Task: estimate the ML-r2SCAN result for Sr2Hf3O8 [C2/m].
Answer: electron band mass 0.95 mₑ

Q: What does ML-r2SCAN+rVV10 give for Rb3Sr2USe2S4 [P42mc]?
A: The electron band mass is 6.3 mₑ.

Q: What does ML-r2SCAN+rVV10 give for ordered RbBr0.8Cl0.2 [I4/mmm]?
A: The electron band mass is 0.40 mₑ.

Task: estimate the ML-r2SCAN result for Fr4CsF5 [I4].
Answer: electron band mass 0.39 mₑ

Task: estimate the ML-r2SCAN+U result for MgFe2S4 [C2/c].
Answer: electron band mass 3.5 mₑ

Task: estimate the ML-r2SCAN+U result for MgMn2Si4O12 [C2].
Answer: electron band mass 2.8 mₑ

Q: What does ML-r2SCAN+rVV10 give for Na2VSi3P6 [C2]?
A: The electron band mass is 1.84 mₑ.

Q: What does ML-r2SCAN+rVV10 give for Rb2PoBr2Cl4 [P4/mmm]?
A: The electron band mass is 0.50 mₑ.

Q: What does ML-r2SCAN give for Li2AgHgF8 [P-1]?
A: The electron band mass is 14.0 mₑ.

Q: What does ML-r2SCAN+rVV10 give for K3Rb3Mo3S8O4 [C2/m]?
A: The electron band mass is 3.8 mₑ.

Q: What does ML-r2SCAN+rVV10 give for SrYAuTe2S [Cmcm]?
A: The electron band mass is 0.56 mₑ.

Q: What does ML-r2SCAN give for K2SbO2(PO4) [Pnma]?
A: The electron band mass is 0.65 mₑ.

Q: What does ML-r2SCAN+rVV10 give for C10H12Ca6NO2P [P-1]?
A: The electron band mass is 3.0 mₑ.

Task: estimate the ML-r2SCAN+rVV10 result for NaTe [I4/mcm].
Answer: electron band mass 0.28 mₑ

Q: What does ML-r2SCAN give for MgHgCd2S4 [I-42m]?
A: The electron band mass is 0.190 mₑ.

Task: estimate the ML-r2SCAN+rVV10 result for Cs4Os2OF10 [I4/mmm].
Answer: electron band mass 26.8 mₑ